{"formula": "orthorhombic Rb5PbSi3", "sg": "Cmce", "xc": "ML-r2SCAN", "estimated band gap [eV]": 0.00}
{"formula": "orthorhombic MgCd2S3", "sg": "Cmc21", "xc": "ML-r2SCAN", "estimated band gap [eV]": 2.40}
{"formula": "monoclinic Mg8CdGe2S11", "sg": "P21/c", "xc": "ML-r2SCAN", "estimated band gap [eV]": 1.72}
{"formula": "orthorhombic LaCoH4", "sg": "P21212", "xc": "ML-r2SCAN", "estimated band gap [eV]": 0.46}